ML-DFT-r2SCAN gives Y4Ir4Ga (Pm) a shear modulus μ of 35.7 GPa.
ML-DFT-r2SCAN gives ZrTa2Ga4 intermetallic (#139) a shear modulus μ of 94 GPa.
ML-r2SCAN+U predicts that Zn11Ga2O14 (P2/m) has a shear modulus μ of 48.5 GPa.
ML-DFT-r2SCAN gives Sr11C2N10 (#136) a shear modulus μ of 24.1 GPa.
ML-DFT-r2SCAN predicts that CaBe3Al21Ni3Rh2 (C2/m) has a shear modulus μ of 79 GPa.
ML-DFT-r2SCAN gives calcium tantalum nitride (Ca3TaN5) (#140) a shear modulus μ of 50 GPa.
ML-r2SCAN+rVV10 gives Zr5Se3S (Pca21) a shear modulus μ of 63 GPa.
ML-DFT-r2SCAN gives Sn2Ni3Th4Ge6O28 (#6) a shear modulus μ of 66 GPa.
ML-DFT-r2SCAN gives Ca2CsB4ClO8 (#14) a shear modulus μ of 27.1 GPa.
ML-DFT-r2SCAN gives Sc3Ni4Sn2 (P-3m1) a shear modulus μ of 46.4 GPa.
ML-DFT-r2SCAN predicts that Sr14V2In7Cu8S39 (Cmc21) has a shear modulus μ of 21.5 GPa.
ML-r2SCAN+U gives Ca16InV15O48 (P-1) a shear modulus μ of 100 GPa.